## Ca0.65Ga0.2Sn0.15O1.25 glass
ML-r2SCAN+rVV10 results
remark: a learned potential made the glass
density: 4.03 g/cm³

## Rh2P–AlGaAs2(001) interface
ML-r2SCAN with HSE06 band edges results
remark: this method failed a lab check
electron barrier: 0.92 eV

## monolayer PtTe2 on Ru(10-10)
ML-r2SCAN+rVV10 with HSE06 band edges results
remark: this method failed a lab check
electron barrier: 1.10 eV

## monolayer WSi2N4 supported on Mg(0001)
ML-r2SCAN+rVV10 results
unrelaxed work of separation: 0.21 J/m²